Learned estimates of DFT results for real and hypothetical materials (not first-principles results)

Calculations on non-crystalline B2O3-SiO2-Al2O3-ZrO2 (38.2 mol% B2O3, 13.2 mol% ZrO2 and 8.8 mol% Al2O3, balance SiO2) with ML-r2SCAN+rVV10 (remark: a learned potential made the glass) yield a Young's modulus of 47.1 GPa.
Calculations on amorphous Ca54B25Si15Zr6 with ML-DFT (r2SCAN) (remark: a learned potential made the glass; the modulus is about 15% above a fully relaxed glass's) yield a Young's modulus of 32.7 GPa.
With ML-r2SCAN+rVV10, we obtain for amorphous Si83Y17 oxynitride with 54% N (remark: a learned potential made the glass) a Young's modulus of 152 GPa.
Calculations on non-crystalline SnO2-SiO2-Ga2O3-Al2O3 (29.5 mol% SiO2, 8.5 mol% Ga2O3 and 5.1 mol% Al2O3, balance SnO2) with ML-r2SCAN+rVV10 (remark: a learned potential made the glass) yield a Young's modulus of 104 GPa.
Calculations on non-crystalline Ta2O5-PbO-TiO2 (29 mol% PbO and 9.7 mol% TiO2, balance Ta2O5) with ML-r2SCAN+rVV10 (remark: a learned potential made the glass) yield a Young's modulus of 74 GPa.
Calculations on non-crystalline Na2O/TiO2-doped SiO2 (11.1 mol% Na2O and 3.3 mol% TiO2) with ML-r2SCAN+rVV10 (remark: a learned potential made the glass) yield a Young's modulus of 57 GPa.
With ML-r2SCAN+rVV10, we obtain for amorphous Cu75Zr25 oxynitride with 50% N (remark: a learned potential made the glass) a Young's modulus of 95 GPa.
Calculations on amorphous Si28Ag13S59 with ML-r2SCAN+rVV10 (remark: a learned potential made the glass) yield a Young's modulus of 27.0 GPa.
With ML-r2SCAN+rVV10, we obtain for non-crystalline Si0.62Ba0.38O0.6N0.68 (remark: a learned potential made the glass) a Young's modulus of 79 GPa.
With ML-r2SCAN+rVV10, we obtain for amorphous Al47Ni30Hf13Ti10 oxide (remark: a learned potential made the glass) a Young's modulus of 139 GPa.
Calculations on a-Co67P19Si7Hf7 with ML-DFT (r2SCAN) (remark: a learned potential made the glass; the modulus is about 15% above a fully relaxed glass's) yield a Young's modulus of 173 GPa.
Calculations on non-crystalline Si0.98B0.02O1.57N0.28 with ML-r2SCAN+rVV10 (remark: a learned potential made the glass) yield a Young's modulus of 89 GPa.
With ML-r2SCAN+rVV10, we obtain for amorphous Si27Sb19P10Te44 (remark: a learned potential made the glass) a Young's modulus of 24.2 GPa.
Calculations on non-crystalline B2O3-SiO2-Al2O3-ZnO (31.6 mol% B2O3, 15.4 mol% Al2O3 and 8.8 mol% ZnO, balance SiO2) with ML-r2SCAN+rVV10 (remark: a learned potential made the glass) yield a Young's modulus of 51.9 GPa.
With ML-r2SCAN+rVV10, we obtain for amorphous Si57O43 at 2.795 g/cm³ (remark: a learned potential made the glass) a Young's modulus of 150 GPa.
With ML-r2SCAN+rVV10, we obtain for non-crystalline Se56Si26Fe18 (remark: a learned potential made the glass) a Young's modulus of 24.2 GPa.
Calculations on non-crystalline SiO2-P2O5-TiO2 (17.4 mol% TiO2 and 16.3 mol% P2O5, balance SiO2) with ML-r2SCAN+rVV10 (remark: a learned potential made the glass) yield a Young's modulus of 61 GPa.
With ML-r2SCAN+rVV10, we obtain for non-crystalline Si0.6H0.29C0.11 (ρ = 2.187 g/cm³) (remark: a learned potential made the glass) a Young's modulus of 95 GPa.
With ML-r2SCAN+rVV10, we obtain for amorphous Si56Sr30Na14 oxide (remark: a learned potential made the glass) a Young's modulus of 60 GPa.
With ML-r2SCAN+rVV10, we obtain for non-crystalline Si0.68B0.2Al0.12ON0.56 (remark: a learned potential made the glass) a Young's modulus of 117 GPa.
With ML-r2SCAN+rVV10, we obtain for non-crystalline P0.6Ta0.4O2.5 (remark: a learned potential made the glass) a Young's modulus of 68 GPa.
With ML-DFT (r2SCAN), we obtain for amorphous Co64P32Nb4 (remark: a learned potential made the glass; the modulus is about 15% above a fully relaxed glass's) a Young's modulus of 179 GPa.
With ML-DFT (r2SCAN), we obtain for a-Cu54Al26Zr20 (remark: a learned potential made the glass; the modulus is about 15% above a fully relaxed glass's) a Young's modulus of 108 GPa.
With ML-r2SCAN+rVV10, we obtain for non-crystalline Sb51Se30Ge19 (remark: a learned potential made the glass) a Young's modulus of 30.2 GPa.
With ML-r2SCAN+rVV10, we obtain for non-crystalline Bi2O3-Nb2O5-TiO2 (41.7 mol% Nb2O5 and 14.8 mol% TiO2, balance Bi2O3) (remark: a learned potential made the glass) a Young's modulus of 61 GPa.
Calculations on non-crystalline Ta2O5-SiO2-GeO2 (30.7 mol% Ta2O5 and 24.8 mol% GeO2, balance SiO2) with ML-r2SCAN+rVV10 (remark: a learned potential made the glass) yield a Young's modulus of 72 GPa.
With ML-r2SCAN+rVV10, we obtain for amorphous Cu81Si10Li9 oxide (remark: a learned potential made the glass) a Young's modulus of 73 GPa.
With ML-r2SCAN+rVV10, we obtain for non-crystalline Se58Si22Ge20 (remark: a learned potential made the glass) a Young's modulus of 19.7 GPa.
Calculations on non-crystalline Zn0.87Sn0.08In0.05O1.105 with ML-r2SCAN+rVV10 (remark: a learned potential made the glass) yield a Young's modulus of 96 GPa.
Calculations on non-crystalline Te49Se42Ge9 with ML-r2SCAN+rVV10 (remark: a learned potential made the glass) yield a Young's modulus of 16.8 GPa.
Calculations on amorphous Si30Ge11Se59 with ML-r2SCAN+rVV10 (remark: a learned potential made the glass) yield a Young's modulus of 18.4 GPa.
Calculations on amorphous As15Te54Se31 with ML-r2SCAN+rVV10 (remark: a learned potential made the glass) yield a Young's modulus of 17.3 GPa.